Crystal & Symmetry & Method & Electron-phonon resistivity at 300 K [μΩ-cm] \\
\hline
Ba3Sr6Mn8Fe4O36 & P-6m2 & ML-DFT-r2SCAN & 122 \\
Nb₃Se & Pm3̄n & ML-DFT-r2SCAN & 35.9 \\
AgCaCoGe & P4/nmm & ML-DFT-r2SCAN & 18.0 \\
MoCoP & P-62m & ML-DFT-r2SCAN & 90 \\
GaHfIr₂ & I4/mmm & ML-DFT-PBEsol & 12.2 \\
C₃HfV₄ & P6₃/mmc & ML-DFT-r2SCAN & 47 \\
IrLaPt₂Sn & P4mm & ML-DFT-r2SCAN & 22.1 \\
Br₂Cr₃Cu₄Mg₂Tl & P6̄m2 & ML-DFT-PBEsol & 51 \\